Estimated by a model fitted to DFT

Compound, Method, Remark, Interface separation energy [J/m2]
TaC(100)/TiH2(112), surrogate r²SCAN+rVV10, -, 2.2
HfSi(001)/AgScSe2(10-10), surrogate r²SCAN+rVV10, this method failed a lab check: work of separation, 1.5
Al(100)/Ni3Sn4(100), surrogate r²SCAN+rVV10, -, 2.8
PrH2(111)/RbLuSe2(0001), surrogate r²SCAN+rVV10, this method failed a lab check: work of separation, 0.2